Learned estimates of DFT results for possibly hypothetical materials.

Crystal & Method & Gibbs free energy of grain boundary segregation [eV] \\
\hline
Co alloyed with Ti (T = 450 K) & ML-r2SCAN meta-GGA & -0.4 \\
W alloyed with Cl (T = 850 K) & ML-r2SCAN meta-GGA & -2.8 \\
Al alloyed with Ga (T = 700 K) & ML-r2SCAN meta-GGA & -0.2 \\
Ag alloyed with Ba (T = 800 K) & ML-r2SCAN meta-GGA & -1.3 \\
Al alloyed with Pd (T = 900 K) & ML-r2SCAN meta-GGA & -0.4 \\
Al alloyed with Sn (T = 500 K) & ML-r2SCAN meta-GGA & -0.7 \\
Pt alloyed with O (T = 400 K) & ML-r2SCAN meta-GGA & -0.6 \\
Al alloyed with Au (T = 400 K) & ML-r2SCAN meta-GGA & -0.5 \\
Co alloyed with Tc (T = 550 K) & ML-r2SCAN meta-GGA & -0.2 \\
Ni alloyed with Cd (T = 550 K) & ML-r2SCAN meta-GGA & -0.7 \\
Cu alloyed with Cr (T = 450 K) & ML-r2SCAN meta-GGA & -0.3 \\
Ti alloyed with V (T = 800 K) & ML-r2SCAN meta-GGA & -0.2 \\
Ni alloyed with Tc (T = 500 K) & ML-r2SCAN meta-GGA & -0.2 \\
Ir alloyed with Mo (T = 750 K) & ML-r2SCAN meta-GGA & -0.1 \\
Al alloyed with B (T = 450 K) & ML-r2SCAN meta-GGA & -0.9 \\
Ti alloyed with Mo (T = 800 K) & ML-r2SCAN meta-GGA & -0.4 \\
Ir alloyed with Y (T = 550 K) & ML-r2SCAN meta-GGA & -1.5 \\
Cu alloyed with Sn (T = 450 K) & ML-r2SCAN meta-GGA & -0.6 \\
Ni alloyed with Mg (T = 500 K) & ML-r2SCAN meta-GGA & -0.6 \\
Ru alloyed with C (T = 550 K) & ML-r2SCAN meta-GGA & -1.1 \\
Mo alloyed with Tl (T = 900 K) & ML-r2SCAN meta-GGA & -1.3 \\
Ni alloyed with Si (T = 600 K) & ML-r2SCAN meta-GGA & -0.4 \\
Ti alloyed with Mn (T = 850 K) & ML-r2SCAN meta-GGA & -0.2 \\
Pt alloyed with Ti (T = 600 K) & ML-r2SCAN meta-GGA & 0.0 \\